Estimated by a model fitted to DFT

We ran ML-predicted HSE on Al on Hf's site next to As on Hf's site in monoclinic HfO2 (space group P21/c) (remark: shallow levels aren't counted) and found that its (0/1+) CTL above the VBM is 0.74 eV. When a Zn dopant on a Ga site neighboring a C interstitial in β-gallia (space group C2/m) is calculated with ML-estimated HSE, the E_bind (n-type limit, EF = Ec, positive = bound) is 0.32 eV.